{"compound": "a-Al₀.₅₈Y₀.₂₇Hf₀.₁₅OxNy (N/(N+O) = 0.5)", "method": "ML-r2SCAN+rVV10", "remark": "a learned potential made the glass", "volumetric mass density [g/cm^3]": 4.94}
{"compound": "amorphous Al43La21Mg19Hf17 oxide", "method": "ML-r2SCAN+rVV10", "remark": "a learned potential made the glass", "volumetric mass density [g/cm^3]": 5.23}
{"compound": "amorphous Sb8Se66Te26", "method": "ML-r2SCAN+rVV10", "remark": "a learned potential made the glass", "volumetric mass density [g/cm^3]": 4.93}
{"compound": "amorphous Hf75La15Sn10 oxide", "method": "ML-r2SCAN+rVV10", "remark": "a learned potential made the glass", "volumetric mass density [g/cm^3]": 8.63}